Estimates from a network trained on simulations (not calculations)

ML-DFT-HSE06 run on Se21H16FBr (space group P-1) finished: predicted VBM–CBM gap = 2.5 eV
ML-DFT-HSE06 run on Cu4GeRu2SeO12 (space group P-1) finished: predicted VBM–CBM gap = 1.2 eV
ML-G0W0 with spin-orbit coupling run on TiCuSrSe3 (space group Cmcm) finished: predicted VBM–CBM gap = 0.9 eV
ML-DFT-HSE06 run on In6O2N (space group Pnnm) finished: predicted VBM–CBM gap = 0.0 eV